Surrogate-model predictions for materials that may not exist:

[ML-r2SCAN+rVV10] Fm-3m PbTe(100) with an Im-3m Mo(110) overlayer (remark: this method failed a lab check): work of separation = 2.16 J/m2
[ML-DD-RSH-CAM] Ge1 Hf3 O8 (space group I-42m, tetragonal), vacant oxygen site (Va_O) (remark: further charges may be stable): E(0/−1) - E_VBM = 6.40 eV
[ML-DFT-HSE06] B1 F1 H4 N1 O4 P1 (space group P213, cubic), native fluorine interstitial (F_i) (remark: further charges may be stable): E(0/−1) - E_VBM = 2.37 eV
[ML-r2SCAN+rVV10] Ir(111) on Mo-ended MoC(0001) (tungsten carbide structure) (remark: this method failed a lab check): work of separation = 5.89 J/m2
[ML-DFT-r2SCAN] Ga3 Li3 S4 Te2 (space group I-42d, tetragonal): r2SCAN electronic dielectric constant = 5.33
[ML-r2SCAN+rVV10] O21 Sr7 V6 (space group R-3, rhombohedral): ΔEf = -3.08 eV atom⁻¹
[an ML model of a dielectric-dependent hybrid + SOC] La0.5Bi0.5Sc0.5Y0.5O3/PbSnO3 interface, (001) orientation, at the in-plane lattice constant of KTaO3 (remark: this method failed a lab check): VBM of La0.5Bi0.5Sc0.5Y0.5O3 relative to PbSnO3 = 0.40 eV
[ML-DFT-r2SCAN] Ag1 Au1 Pd4 (space group Cmmm, orthorhombic): predicted E_gap = 0.00 eV
[ML-r2SCAN+rVV10] Br5 F36 Ho2 La2 Nb12(20-1) slab (space group Cm, monoclinic), from the bulk band edges (remark: 4f levels left out): ionisation energy = 4.78 eV
[ML-r2SCAN+rVV10] tetraphosphorus nonaoxide (space group P21/c, monoclinic): rigidity modulus = 18.2 GPa
[ML-DFT-r2SCAN] O5 Pd5 Ti8 Zr2 (space group P-3, trigonal): K0 = 176 GPa
[ML-DFT-r2SCAN] Al1 Co8 Y3 (space group R3m, rhombohedral): ωp = 2.63 eV
[ML-DFT-HSE06] tellurium pentoxide (space group P21, monoclinic), vacant tellurium site (Va_Te) (remark: further charges may be stable): E(0/−1) - E_VBM = 2.05 eV
[ML-r2SCAN+rVV10] C12H9FBr2O (space group P-1, triclinic): CBM effective mass = 5.6 m₀
[ML-DFT-r2SCAN] Ac1 Ba1 N4 Tc1 (space group P21/m, monoclinic): predicted E_gap = 2.29 eV
[ML-DFT-r2SCAN] Na2LaYF8 (space group I-4m2): CBM effective mass = 23.0 m₀
[ML-r2SCAN+rVV10] As6 Ca1 Cd2 O18 (space group R-3m, rhombohedral): rigidity modulus = 73 GPa
[ML-r2SCAN, quasi-harmonic to first order] La3 Pa2 Se7 (space group Cm, monoclinic): r²SCAN orientation-averaged coefficient of linear thermal expansion at 300 K = 10.7 ×10⁻⁶ K⁻¹
[ML-DD-r2SCANH with spin-orbit coupling] CsGa2At6F (space group Pa-3): predicted E_gap = 2.41 eV
[ML-DFT-r2SCAN] BaMgZr2Ge4O14 (space group P-1), (101) surface: ionisation energy = 6.67 eV
[ML-r2SCAN+rVV10 with HSE06 band edges] R3c LiTaO3(11-20) with a Pm-3m ZrRh3(110) overlayer (remark: this method failed a lab check): n-SBH = 1.33 eV
[ML-DFT-r2SCAN] Ba3 F6 Ge1 O2 (space group C2, monoclinic): rigidity modulus = 24.0 GPa
[ML-r2SCAN+rVV10 with HSE06 band edges] Pm-3m CsCl(110) with a Fm-3m Ni(110) overlayer (remark: this method failed a lab check): n-SBH = 2.19 eV
[ML-r2SCAN with hybrid band edges] Ca0.6Zr0.4Te1.02N0.25/GaN (remark: a learned potential made the glass; this method failed a lab check): ΔEc (Ca0.6Zr0.4Te1.02N0.25 minus GaN) = 0.93 eV